{"compound": "In3PbNa3O8", "space_group": "#166", "system": "(10-17) face, from the bulk band edges", "method": "ML-DFT-HSE06", "ionization energy [eV]": 6.6}
{"compound": "CaPdAs", "space_group": "P63/mmc", "system": "(10-13) surface", "method": "ML-DFT-r2SCAN", "adsorption energy of O by r2SCAN [eV]": -0.5}
{"compound": "indium titanate (In2TiO5)", "space_group": "#62", "system": "Ti-site Al", "method": "ML-r²SCAN with HSE06 band edges", "remark": "further charges may be stable", "transition level above valence band (0/-1) [eV]": 1.2}
{"compound": "magnesium sulfate (MgSO4)", "space_group": "#13", "method": "ML-r²SCAN+U", "electronic permittivity": 2.6}
{"compound": "LiLaTh2N4", "space_group": "Cmcm", "method": "ML-DFT-r2SCAN", "mean electron effective mass [m_e]": 0.6}
{"compound": "P-3m1 SnS2(0001) on P4/nbm BaAl2Te4(100)", "method": "ML-r²SCAN+rVV10 with HSE06 band edges", "valence offset (film less substrate) [eV]": -1.5}
{"compound": "Ga2AuSc8Ta9Ge7", "space_group": "#44", "system": "(110) face", "method": "ML-DFT-r2SCAN", "surface energy [J/m2]": 1.8}
{"compound": "Mn2HfC2", "space_group": "#191", "method": "ML-DFT (LDA)", "shear modulus [GPa]": 131}
{"compound": "W3V2O14", "space_group": "#11", "system": "(210) face", "method": "ML-r²SCAN+U", "ionization energy [eV]": 8.4}
{"compound": "melt-quenched amorphous 39.9La2O3-33.3HfO2-21.7SiO2-5.1Al2O3 (mol%)", "method": "ML-r²SCAN with HSE06's shift", "remark": "a learned potential made the glass; this method failed a lab check", "estimated Tauc gap [eV]": 5.6}
{"compound": "R-3m Tl2O(0001) on P63/mmc MoSe2(0001)", "method": "ML-r²SCAN+rVV10 with HSE06 band edges", "valence offset (film less substrate) [eV]": 0.1}
{"compound": "interface between crystalline Ni3Cr and a-ZrO2", "method": "ML-DFT-r2SCAN", "remark": "a learned potential made the glass; this method failed a lab check", "effective work function [eV]": 4.3}
{"compound": "R-3m KLaTe2(11-20) on Pm-3m SrTiO3(100)", "method": "ML-r²SCAN+rVV10 with HSE06 band edges", "valence offset (film less substrate) [eV]": 2.7}
{"compound": "Ti2Pd3 deposited on CdS(0001)", "method": "ML-r²SCAN with HSE06 band edges", "remark": "this method failed a lab check", "electron barrier [eV]": -0.1}
{"compound": "amorphous Si50Al38Zr12 oxide", "method": "ML-r²SCAN with HSE06's shift", "remark": "a learned potential made the glass; this method failed a lab check", "estimated Tauc gap [eV]": 5.8}
{"compound": "orthorhombic perovskite-type YAlO3(001) covered by Cr(110)", "method": "ML-r²SCAN+rVV10", "remark": "this method failed a lab check", "work of separation [J/m²]": 2.2}
{"compound": "SrTcF6", "space_group": "R-3m", "method": "ML-DFT-HSE06", "estimated band gap [eV]": 4.3}
{"compound": "Gd3LaO6", "space_group": "R-3", "method": "ML-HSE06, on the structure from r²SCAN", "electronic permittivity in HSE06": 3.7}
{"compound": "W2CuYO8", "space_group": "#13", "method": "ML-DFT-HSE06", "electronic permittivity": 4.9}
{"compound": "Al5AgS8", "space_group": "#212", "system": "H in an interstitial position", "method": "an ML model of the study of a defect (r²SCAN, against HSE06's band edges)", "remark": "further charges may be stable", "defect's formation energy in mid-gap, under the growth that favours it [eV]": 1.7}
{"compound": "NdIr3", "space_group": "R-3m", "system": "(11-23) surface", "method": "ML-DFT-r2SCAN", "surface energy [J/m2]": 2.0}
{"compound": "AlB2-type YSi2(10-10) contact to MgB9N(0001)", "method": "ML-r²SCAN+rVV10 with HSE06 band edges", "remark": "this method failed a lab check", "electron barrier [eV]": 0.9}
{"compound": "Bi2Te3(0001) deposited on SrCuAs(10-10)", "method": "ML-r²SCAN+rVV10", "remark": "this method failed a lab check", "work of separation [J/m²]": 0.6}
{"compound": "Ir(111) contact to Sr3GaN3(0001)", "method": "ML-r²SCAN+rVV10 with HSE06 band edges", "remark": "this method failed a lab check", "electron barrier [eV]": -0.3}